crystal; space group; case; method; ionization energy [eV]
Mo2 O1 Se3; P63/mmc, no. 194; (0001) surface; ML-r2SCAN+rVV10; 5.58
Be6 Cs6 H17 Na2 P1; P-3m1, no. 164; (01-14) surface; ML-r²SCAN; 3.71
S4 Sn1 Te1 Tl2; I4/mcm, no. 140; (100) surface; ML-r2SCAN+rVV10; 5.59
Ba1 Lu1 Mg1 O6 Ru1; F-43m, no. 216; (110) surface; ML-r²SCAN; 5.27
Cu1 O6 Th3; Ibca, no. 73; (111) surface; ML-r2SCAN+U; 3.94
LiAl2PSe2; I-4m2; (001) surface; ML-r²SCAN; 4.06
Cs2Al7Te3P5O30; Pm; (101) surface; ML-r²SCAN; 6.27
Zn4Ga6As2SeS9; Cm; (010) surface; ML-r2SCAN+rVV10; 6.03
Cs2Mg3SnN4; Ibam; (001) surface; ML-r2SCAN+rVV10; 1.49
S1 Se4 Zn5; I-4, no. 82; (120) surface; ML-r2SCAN+rVV10; 6.03
Bi1 La1 O2 Se1; Cmcm, no. 63; (130) surface; ML-r²SCAN; 4.73
Cs3Fe3Se4S2; Immm; (110) surface; ML-r²SCAN; 4.10
Bi1 Sb1; F-43m, no. 216; (110) surface; ML-r2SCAN+rVV10; 4.40
CdNiAs2O7; P21/c; (110) surface; ML-r2SCAN+U; 7.55
Ca1 Cu2 O2; I41/amd, no. 141; (100) surface; ML-r2SCAN+rVV10; 4.00
P1 Sb1 Se3; Pnn2, no. 34; (110) surface; ML-r2SCAN+D4; 5.54